Estimates from a network trained on simulations for known or invented materials (not calculations):

ML-r2SCAN meta-GGA gives Zr3Ta3Mn3Co7Pt5 (P-3m1, No. 164) a heat of formation with spin-orbit effects included of -0.50 eV/atom.

ML-r2SCAN meta-GGA gives BaHfS4 (P6/mmm, No. 191) a heat of formation with spin-orbit effects included of -1.64 eV/atom.

ML-r2SCAN meta-GGA gives V12MnGa3 (Pmmm, No. 47) a heat of formation with spin-orbit effects included of -0.17 eV/atom.

ML-r2SCAN meta-GGA gives Hf2Zr8Ti (C2/m, No. 12) a heat of formation with spin-orbit effects included of 0.11 eV/atom.

ML-r2SCAN meta-GGA gives Zr4ScZn4Pd4Pt (Amm2) a heat of formation with spin-orbit effects included of -0.70 eV/atom.

ML-r2SCAN meta-GGA predicts that GeMoGa (Imma) has a heat of formation with spin-orbit effects included of -0.08 eV/atom.

ML-r2SCAN meta-GGA gives H3Sb2 (P-3m1) a heat of formation with spin-orbit effects included of 0.12 eV/atom.

ML-r2SCAN meta-GGA predicts that Li2TaPN4 (I-4, No. 82) has a heat of formation with spin-orbit effects included of -1.05 eV/atom.